Estimates, from a fitted model

Columns: ML-estimated highest optical phonon frequency [cm⁻¹]; ML-estimated melting temperature T_m [K]
Re₂Se₂O₁₃, 1100, 654
Sr₂NiN₁.₉₆C₀.₀₄, 840, 1545
Ni₂HoSbO₆, 720, 2142
NaO₀.₆S₁.₄, 820, 600
Cs4VCo3N2O14, 1300, 897
Li₁.₀₂Mn₀.₉₇Mg₀.₀₃O₂, 670, 1634
Bi₀.₁Sb₁.₉Te₃, 160, 859
K₂ZnV₂O₇, 950, 1024
Co₀.₇DyFe₀.₃O₃, 680, 1889
Li₂ZnO₂, 630, 1512
TlP, 300, 807
P2₁/c Sr₂LiIO₆, 740, 1612
LiPCSe, 1500, 613
Ta₂Zn₃S₈, 440, 1347
La₂Yb₆AlFe₄S₁₈, 410, 1587
Fe₄As₂O₉, 870, 1478
K₄Ti₂OBr₁₀, 480, 680
P10Al7Cl, 480, 1457
SSbTe, 290, 819
P4/nmm NaLaSb₂, 180, 1362
SbLiSi3O9, 1100, 1491
InTaSe3, 250, 1205
P2₁/c N₀.₄I₀.₆O, 1300, 377
H5Pt5ClO, 1900, 761